At the ML-HSE06 hybrid DFT level, hexagonal HoPdSn (P63/mmc) (remark: 4f levels left out) shows an estimated band gap of 0.00 eV.
At the ML-HSE06 hybrid DFT level, monoclinic La5Ti2In6O20 (C2/m) shows an estimated band gap of 0.18 eV.
At the ML-HSE06 hybrid DFT level, monoclinic TiVSe4 (C2/m) shows an estimated band gap of 0.00 eV.
According to ML-HSE06 hybrid DFT, tetragonal barium hydride bromide (BaHBr) (P4/nmm) has an estimated band gap of 4.18 eV.
According to ML-HSE06 hybrid DFT, tetragonal RhMoVO4 (P41) has an estimated band gap of 1.34 eV.
At the ML-HSE06 hybrid DFT level, trigonal BiCoMoO6 (P3) shows an estimated band gap of 2.49 eV.
According to ML-HSE06 hybrid DFT, Ca20H20Cl2MnN4O2 (P-1) has an estimated band gap of 2.13 eV.
According to ML-HSE06 hybrid DFT, orthorhombic Cu2CaO3 (C2221) has an estimated band gap of 2.95 eV.
At the ML-HSE06 hybrid DFT level, HfSi2As2S2 (P-3m1) shows an estimated band gap of 0.71 eV.
At the ML-HSE06 hybrid DFT level, monoclinic Sr2PoNbSe6 (C2/c) shows an estimated band gap of 0.16 eV.
At the ML-HSE06 hybrid DFT level, monoclinic La4BiTe7 (C2/m) shows an estimated band gap of 0.00 eV.
At the ML-HSE06 hybrid DFT level, C13H14BN3O (P1) shows an estimated band gap of 4.04 eV.
At the ML-HSE06 hybrid DFT level, InGa3Te2S2 (P-1) shows an estimated band gap of 1.80 eV.
According to ML-HSE06 hybrid DFT, Ba2ThTiO6 (R-3) has an estimated band gap of 4.57 eV.
According to ML-HSE06 hybrid DFT, triclinic Cu4Mg2P6O21 (P1) has an estimated band gap of 3.55 eV.
At the ML-HSE06 hybrid DFT level, orthorhombic Sc2W3O8 (Cmc21) shows an estimated band gap of 2.05 eV.
At the ML-G0W0 with spin-orbit coupling level, Zn5Hg10Se6S9 (P4mm) shows an estimated band gap of 0.68 eV.
At the ML-HSE06 hybrid DFT level, Mn2HfTiO6 (R3) shows an estimated band gap of 3.68 eV.
According to ML-HSE06 hybrid DFT, monoclinic PdGeTe4 (C2/m) has an estimated band gap of 0.00 eV.
According to ML-HSE06 hybrid DFT, rhombohedral ordered In0.5Ga0.5FeO3 (R3) has an estimated band gap of 3.57 eV.
According to an ML model of an optimally tuned hybrid with spin-orbit coupling, monoclinic In8SeO5Cl6 (Cm) has an estimated band gap of 2.90 eV.
According to ML-HSE06 hybrid DFT, triclinic C11H11F5O3Se (P-1) has an estimated band gap of 4.64 eV.
According to ML-HSE06 hybrid DFT, RbV4O10F (Cmc21) has an estimated band gap of 3.16 eV.
According to ML-HSE06 hybrid DFT, tetragonal Li2Co2O(PO4)2 (P42) has an estimated band gap of 2.96 eV.